| Compound | Symmetry | System | Theory | Remark | Result |
|---|---|---|---|---|---|
| Eu₃YNbV₃O₁₆(20-1) surface | C2/m, no. 12 | - | ML-RPBE | - | N adsorption energy (RPBE) 2.63 eV |
| Mg6Sc2Ga5N11 | P-1 | (100) surface | ML-r2SCAN | - | surface energy γ 1.22 J m⁻² |
| CsBaI₃ | Cmcm, no. 63 | - | ML-r2SCAN | - | r2SCAN electronic dielectric constant 3.16 |
| cesium thiocyanate (CsSCN) | Pnma, no. 62 | - | ML-HSE06 | - | clamped-ion dielectric permittivity ε(∞) 2.67 |
| Re(0001)/Zr-terminated orthorhombic perovskite-type CaZrO₃(010) | - | - | ML-r²SCAN+rVV10 with HSE06 band edges | - | Schottky barrier height for electrons 2.17 eV |
| Sr₂Te₃O₈ | C2/c, no. 15 | - | ML-HSE06 | - | predicted electronic band gap 4.86 eV |
| Sr₂ZrVO₆ | P2₁/c, no. 14 | v_O⁰ center, oxygen chemical potential at its upper limit | ML-r²SCAN+U | - | formation energy E_f 4.70 eV |
| a-Si₀.₄₃Ca₀.₃₁La₀.₂₆O₁.₄₂₄N₀.₀₉₁ | - | - | ML-r²SCAN+rVV10 | a learned potential made the glass | Young's modulus E 79 GPa |